Surrogate-model predictions

Ni2B(112) with a La(001) overlayer was studied in surrogate r2SCAN+rVV10 (remark: this method has passed no lab check, and failed one on pairs that react), where its work of separation equals 3.8 J/m².

a cubic ZrC(100)/fcc Al(100) stack was studied in surrogate r2SCAN+rVV10, where its work of separation equals 2.3 J/m².

a C15 MgCu2(100)/SiO2(100) [I-42d] stack was studied in surrogate r2SCAN+rVV10 (remark: this method failed a lab check: work of separation), where its work of separation equals 2.2 J/m².

Within surrogate r2SCAN+rVV10, a B20 PdGa(100)/InSe(0001) [P63/mmc] stack (remark: this method failed a lab check: work of separation) is found to have a work of separation of 0.6 J/m².

Within surrogate r2SCAN+rVV10, a rhombohedral GaF3(01-12)/rock-salt KH(100) stack is found to have a work of separation of 0.5 J/m².

a half-Heusler YPtSb(110)/hexagonal BN(0001) stack was studied in surrogate r2SCAN+rVV10, where its work of separation equals 0.4 J/m².

Within surrogate r2SCAN+rVV10, an orthorhombic Pd2B(101)/rhombohedral Fe2O3(0001) stack (remark: this method failed a lab check: work of separation) is found to have a work of separation of 1.4 J/m².

Pm-3m ScPd3(111) on P63/mmc Dy(0001) was studied in surrogate r2SCAN+rVV10, where its work of separation equals 3.3 J/m².

an orthorhombic NiSi(011)/trigonal TiTe2(0001) stack was studied in surrogate r2SCAN+rVV10, where its work of separation equals 0.8 J/m².

a CsCl-type LiTl(110)/cubic CdSe(110) stack was studied in surrogate r2SCAN+rVV10 (remark: this method failed a lab check: work of separation), where its work of separation equals 0.9 J/m².

Within surrogate r2SCAN+rVV10, a cubic YMg(100)/cubic Fe(110) stack is found to have a work of separation of 3.2 J/m².

an orthorhombic NiGe(001)/orthorhombic Pt2Ge3(201) stack was studied in surrogate r2SCAN+rVV10, where its work of separation equals 2.2 J/m².

Within surrogate r2SCAN+rVV10, Ba(110) on Mo2N(101) (anti-anatase structure) (remark: this method has passed no lab check, and failed one on pairs that react) is found to have a work of separation of 2.4 J/m².

a tetragonal PdHg(101)/cubic Mo3Si(100) stack was studied in surrogate r2SCAN+rVV10, where its work of separation equals 2.8 J/m².

Within surrogate r2SCAN+rVV10, a cubic Yb(111)/hexagonal Zr5Si3(10-10) stack is found to have a work of separation of 2.2 J/m².

a trigonal SrMg2Bi2(0001)/α-Mg3Sb2(0001) stack was studied in surrogate r2SCAN+rVV10, where its work of separation equals 1.4 J/m².

Within surrogate r2SCAN+rVV10, P63/mmc PdTe(10-10) on Im-3m W(100) is found to have a work of separation of 3.2 J/m².

Within surrogate r2SCAN+rVV10, a tetragonal BaNb4O6(001)/hexagonal NbSe2(0001) stack is found to have a work of separation of 1.3 J/m².

Within surrogate r2SCAN+rVV10, a hexagonal AlN(10-10)/CaFe2O4-type SrY2O4(001) stack is found to have a work of separation of 1.8 J/m².

P42/mnm TaO2(100) on Pnma SrCO3(100) was studied in surrogate r2SCAN+rVV10 (remark: this method failed a lab check: work of separation), where its work of separation equals 1.4 J/m².

Within surrogate r2SCAN+rVV10, a cubic TmAu(100)/fcc Pt(110) stack is found to have a work of separation of 5.1 J/m².

Within surrogate r2SCAN+rVV10, an orthorhombic YGe(001)/cubic Nb3Pt(110) stack is found to have a work of separation of 3 J/m².

Fe(110) on O-ended PtCoO2(0001) (delafossite structure) was studied in surrogate r2SCAN+rVV10 (remark: this method has passed no lab check, and failed one on pairs that react), where its work of separation equals 4.1 J/m².

Within surrogate r2SCAN+rVV10, polar orthorhombic hafnia-structured ZrO2(210) with a W(110) overlayer (remark: this method failed a lab check: a work of adhesion's change between two substrates) is found to have a work of separation of 1.8 J/m².

a cubic TaC(100)/monoclinic Ta2Se3(10-1) stack was studied in surrogate r2SCAN+rVV10, where its work of separation equals 0.9 J/m².

an orthorhombic TiGe2(001)/cubic CsBr(100) stack was studied in surrogate r2SCAN+rVV10 (remark: this method failed a lab check: work of separation), where its work of separation equals 0.4 J/m².

Within surrogate r2SCAN+rVV10, a fcc Pt(111)/cubic HfO2(110) stack (remark: this method failed a lab check: work of separation) is found to have a work of separation of 1.7 J/m².

Within surrogate r2SCAN+rVV10, R-3 Y6WO12(10-11) on R-3m RbSmS2(0001) is found to have a work of separation of 0.4 J/m².

Within surrogate r2SCAN+rVV10, a tetragonal Ta3B2(100)/cubic MgSe2(110) stack (remark: this method failed a lab check: work of separation) is found to have a work of separation of 2.8 J/m².

Within surrogate r2SCAN+rVV10, an orthorhombic YGe(001)/orthorhombic TiSi(110) stack is found to have a work of separation of 2 J/m².

a hexagonal Cr2AlC(0001)/L21 Co2FeAl(110) stack was studied in surrogate r2SCAN+rVV10, where its work of separation equals 5.3 J/m².

Pm-3m VTc(110) on P6/mmm LaGa2(10-12) was studied in surrogate r2SCAN+rVV10, where its work of separation equals 3.2 J/m².